Machine-learning estimates, not calculations

At the estimated r2SCAN+rVV10 level, Fm-3m PtSn2(110) on Fm-3m Rh(111) shows a W_sep of 3.06 J/m2.
According to estimated r2SCAN+rVV10, P4/mmm TiAl(101) on P21/c MoO2(10-1) has a W_sep of 3.73 J/m2.
According to estimated r2SCAN+rVV10, Pm-3m ThTe(100) on Fm-3m Ag(100) has a W_sep of 2.53 J/m2.
At the estimated r2SCAN+rVV10 level, the TaB2(0001) [P6/mmm]/TaB(010) [Cmcm] interface shows a W_sep of 6.25 J/m2.
At the estimated r2SCAN+rVV10 level, the NbPd3(001) [I4/mmm]/ThTe(111) [Pm-3m] interface shows a W_sep of 2.95 J/m2.
At the estimated r2SCAN+rVV10 level, the Zr5Te4(100) [I4/m]/AlAs(110) [F-43m] interface (remark: this method failed a lab check: work of separation) shows a W_sep of 0.89 J/m2.
At the estimated r2SCAN+rVV10 level, the Tc(10-11) [P6_3/mmc]/MoO2(010) [P2_1/c] interface shows a W_sep of 3.17 J/m2.
According to estimated r2SCAN+rVV10, P6222 NbGe2(10-10) on Immm Nb3B4(101) has a W_sep of 3.88 J/m2.
At the estimated r2SCAN+rVV10 level, the Ru4Si3(001) [Pnma]/PdSi(101) [Pnma] interface shows a W_sep of 3.23 J/m2.
According to estimated r2SCAN+rVV10, the Al(111) [Fm-3m]/HoRh(100) [Pm-3m] interface has a W_sep of 4.04 J/m2.
According to estimated r2SCAN+rVV10, the ZrGe(010) [Pnma]/ScSb(100) [Fm-3m] interface has a W_sep of 1.46 J/m2.
According to estimated r2SCAN+rVV10, the IrO2(110) [P4_2/mnm]/TaB2(0001) [P6/mmm] interface has a W_sep of 4.64 J/m2.
At the estimated r2SCAN+rVV10 level, I-42m V3S(110) on Cmcm Pd3S(001) shows a W_sep of 2.92 J/m2.
At the estimated r2SCAN+rVV10 level, the ErAs(100) [Fm-3m]/Na(110) [Im-3m] interface shows a W_sep of 0.71 J/m2.
According to estimated r2SCAN+rVV10, Cmcm YSi(010) on Pnma GeS(100) (remark: this method failed a lab check: work of separation) has a W_sep of 1.48 J/m2.
At the estimated r2SCAN+rVV10 level, the BeO(10-10) [P6_3mc]/AlNbO4(20-1) [C2/m] interface shows a W_sep of 0.56 J/m2.
According to estimated r2SCAN+rVV10, the Cr2AlC(0001) [P6_3/mmc]/AlPO4(10-10) [P3_121] interface (remark: this method failed a lab check: work of separation) has a W_sep of 0.91 J/m2.
At the estimated r2SCAN+rVV10 level, the Li(100) [Im-3m]/Au(100) [Fm-3m] interface shows a W_sep of 2.79 J/m2.
At the estimated r2SCAN+rVV10 level, the Cs2TeCl6(100) [Fm-3m]/AlNbO4(20-1) [C2/m] interface shows a W_sep of 0.21 J/m2.
At the estimated r2SCAN+rVV10 level, the Ta2C(10-10) [P-3m1]/Mo3Al2C(100) [P4_132] interface shows a W_sep of 5.81 J/m2.
According to estimated r2SCAN+rVV10, the Ni3Sn4(100) [C2/m]/AcOBr(001) [P4/nmm] interface (remark: this method failed a lab check: work of separation) has a W_sep of 0.44 J/m2.
At the estimated r2SCAN+rVV10 level, the K3AuO(110) [Pm-3m]/Sr2SnS4(010) [Ama2] interface shows a W_sep of 1 J/m2.
According to estimated r2SCAN+rVV10, the CoS2(100) [Pa-3]/Sr2Ru3O10(10-1) [C2/m] interface has a W_sep of 1.01 J/m2.
At the estimated r2SCAN+rVV10 level, Pnma Pt3Ge2(101) on R-3m RbHoO2(10-14) (remark: this method failed a lab check: work of separation) shows a W_sep of 0.94 J/m2.